Values estimated by a neural network for possibly hypothetical materials:

compound  theory  remark  W_sep (unrelaxed) [J m⁻²]
IrMg on amorphous ZrO2  ML-r²SCAN  a learned potential made the glass  2.78
RuSn deposited on Al2O3  ML-r²SCAN  a learned potential made the glass  0.32
crystalline HfTiC2 deposited on ZrO2, with 4.5 O/nm² at the interface  ML-r²SCAN  a learned potential made the glass  4.36
crystalline NbRu deposited on Al2O3, with 7 O/nm² at the interface  ML-r²SCAN  a learned potential made the glass  2.20
Nb3Al deposited on SiO2  ML-r²SCAN  a learned potential made the glass  1.45
crystalline Ti3MoN4 deposited on HfSiO4  ML-r²SCAN  a learned potential made the glass  1.04
Ru3Mo deposited on HfO2  ML-r²SCAN  a learned potential made the glass  2.21
NiRe on amorphous Al2O3 with 7 O/nm² between them  ML-r²SCAN  a learned potential made the glass  1.80
Ir3In deposited on Al2O3  ML-r²SCAN  a learned potential made the glass  0.94
Ti3Tc deposited on SiO2  ML-r²SCAN  a learned potential made the glass  3.02
HfSi deposited on Al2O3  ML-r²SCAN  a learned potential made the glass  1.97
Ti3Ni deposited on SiO2  ML-r²SCAN  a learned potential made the glass  3.00
crystalline V3Ta deposited on Al2O3  ML-r²SCAN  a learned potential made the glass  3.65
largely disordered Ru3Pb deposited on Al2O3  ML-r²SCAN  a learned potential made the glass  0.83
OsMn deposited on ZrO2  ML-r²SCAN  a learned potential made the glass  2.60
PtSr deposited on SiO2  ML-r²SCAN  a learned potential made the glass  1.69
Be3Bi deposited on ZrO2  ML-r²SCAN  a learned potential made the glass  2.12
Bi3Co deposited on HfO2  ML-r²SCAN  a learned potential made the glass  0.18
RuMo on amorphous ZrO2 with 4.5 O/nm² between them  ML-r²SCAN  a learned potential made the glass  3.01
HfAl deposited on SiO2  ML-r²SCAN  a learned potential made the glass  1.71
largely disordered CrHf deposited on Al2O3, with 2 O/nm² at the interface  ML-r²SCAN  a learned potential made the glass  3.74
Pt3Rh deposited on Al2O3  ML-r²SCAN  a learned potential made the glass  1.23
crystalline TaWC2 on amorphous ZrO2 with 7 O/nm² between them  ML-r²SCAN  a learned potential made the glass  2.68
Hf3Sb deposited on Al2O3  ML-r²SCAN  a learned potential made the glass  1.72